Predictions of a model fitted to DFT for materials that may not exist

* TiCu2Al3 [Cmmm]: ML-r2SCAN plasma energy ħω_p 4.3 eV
* CsScS2 [R-3m]: ML-r2SCAN+rVV10 (remark: without LO-TO splitting) highest-frequency Γ mode without LO–TO splitting 328 cm-1
* erbium dihydride–gallium nitride (10-10) interface: ML-r2SCAN with HSE06 band edges (remark: this method failed a lab check; 4f levels left out) Ec − EF at the interface 0.7 eV
* SrCa3Sb2Te5O2 [P-3m1], Ca_i, at the allowed chemical potentials that minimize its formation energy: ML-r2SCAN with HSE06 band edges (remark: further charges may be stable) defect formation energy with EF halfway between the VBM and CBM 3.3 eV
* Ta2CrMo2O14 [Cm]: ML-r2SCAN+rVV10 formation energy per atom -2.4 eV atom⁻¹
* Sr3Ti2O7(001)/Ba2ZrO4(001) stack: ML-r2SCAN+rVV10 with HSE06 band edges valence band offset of Sr3Ti2O7 with respect to Ba2ZrO4 0.2 eV
* NaMoRe2O6 [P6_3/mcm], v_Mo^0, in the molybdenum-rich limit: ML-r2SCAN formation energy 2.3 eV
* Ra4Ca(CN2)4Cl2(100) [P2_1/c], from the bulk band edges: ML-r2SCAN VBM depth below vacuum 5.4 eV
* InGaSe5 [Cc]: ML-r2SCAN formation energy per atom -0.5 eV atom⁻¹
* LaZn–germanium(001) interface: ML-r2SCAN with HSE06 band edges (remark: this method failed a lab check) Ec − EF at the interface 0.3 eV
* FrLaCo2O6 [P4/mmm]: ML-HSE06 estimated energy band gap 0.0 eV
* CaGa10O16 [R3m]: ML-r2SCAN ε∞ 3.7
* interface between crystalline RhZrC2 and a-Al2O3: ML-r2SCAN (remark: a learned potential made the glass; this method failed a lab check) metal gate effective work function 4.0 eV
* Pd2AuGa [I4/mmm]: ML-r2SCAN shear modulus G 44 GPa
* Mo3V on amorphous SiO2: ML-r2SCAN (remark: a learned potential made the glass; this method failed a lab check) metal gate effective work function 4.0 eV
* interface between InRu and a-HfSiO4: ML-r2SCAN (remark: a learned potential made the glass) unrelaxed work of separation 0.3 J/m^2
* Lu5Ge3O [I4/mcm]: ML-r2SCAN shear modulus G 60 GPa
* Co [Fm-3m], dilute Mo solute: ML-r2SCAN enthalpy of dissolution of the solute from its elemental form 0.6 eV
* Sr3Cu9SiNi4(110) [I-43m]: ML-r2SCAN work function φ 2.9 eV
* Mg2Pd8In [Pm]: ML-r2SCAN formation energy per atom -0.5 eV atom⁻¹
* Ag2CdGeTe4 [P-6c2]: ML-r2SCAN bulk modulus B0 42 GPa
* R3m NiS(02-21) on P-3m1 La2O2Te(0001): ML-r2SCAN+rVV10 with HSE06 band edges (remark: this method failed a lab check) Ec − EF at the interface 1.9 eV
* LaI2Cl [Cm]: ML-r2SCAN+rVV10 bulk modulus B0 17 GPa
* Cs7Zr14Sc7Be3N30 [R-3m]: ML-r2SCAN ε_elec from r2SCAN 7.4
* Ca2MgPuS5 [Cmc2_1]: ML-r2SCAN+rVV10 (remark: without LO-TO splitting) highest-frequency Γ mode without LO–TO splitting 399 cm-1
* LaAsO3 [R3m], (10-11) surface: ML-r2SCAN+rVV10 γ_surf 0.7 J/m^2
* HfMnCu [I4mm]: ML-r2SCAN formation energy per atom -0.1 eV atom⁻¹
* a-(Ti0.75Zr0.25)O2: ML-r2SCAN (remark: a learned potential made the glass) εs 30
* Ga2SbAs [P-4m2], interstitial As diffusion, path: the easiest: ML-HSE06 on a learned potential's paths diffusion barrier 0.8 eV
* NbMgAl2(100) [P4/mmm]: ML-r2SCAN+rVV10 work function φ 4.0 eV
* Al0.875Ga0.125Sb–zinc selenide heterointerface (substrate: GaSb(001)): ML-HSE06 + spin-orbit coupling (remark: this method failed a lab check) conduction band offset of ZnSe with respect to Al0.875Ga0.125Sb -0.9 eV
* Rb2TeO4(010) [Ama2]: ML-r2SCAN VBM depth below vacuum 5.5 eV